# ML estimates for possibly hypothetical materials

Crystal & Symmetry & Theory & Predicted energy gap [eV] \\
\hline
NaCa(CO$_3$)F & P$\bar{6}$m2 & ML-r2SCAN+rVV10 & 4.92 \\
CaLa$_3$Sn$_8$Ir$_{12}$ & P$\bar{4}$m2 & ML-r2SCAN & 0.00 \\
FrCeW2O8 & C2/m & ML-r2SCAN+U & 1.47 \\
Ba$_3$PAtPd$_2$Au & R$\bar{3}$m & ML-r2SCAN+rVV10 & 0.00 \\